ML-r²SCAN+SOC predicts that CdCl$_2$SSn in R$\bar{3}$ has a conduction-band spin splitting Δ$_c$ of 0.0 meV.
ML-r²SCAN+SOC gives Ca(IO3)2 in P-1 a conduction-band spin splitting Δ$_c$ of 0.0 meV.
ML-r²SCAN+SOC gives ordered Sr$_{0.5}$Ca$_{0.5}$O in Pnma a conduction-band spin splitting Δ$_c$ of 0.0 meV.
ML-r²SCAN+SOC gives Fr$_3$PaPb$_2$S$_6$ in C2/m a conduction-band spin splitting Δ$_c$ of 0.0 meV.
ML-r²SCAN+SOC predicts that F$_{18}$N$_4$O$_5$Se$_9$ in P2$_1$ has a conduction-band spin splitting Δ$_c$ of 0.2 meV.
ML-r²SCAN+SOC gives NaLi4H5 in R-3m a conduction-band spin splitting Δ$_c$ of 0.0 meV.
ML-r²SCAN+SOC gives Ga$_2$O$_{12}$Sr$_3$Ti$_2$Zr$_2$ in P$\bar{1}$ a conduction-band spin splitting Δ$_c$ of 0.0 meV.
ML-r²SCAN+SOC gives CaMnSbI in R-3m a conduction-band spin splitting Δ$_c$ of 0.0 meV.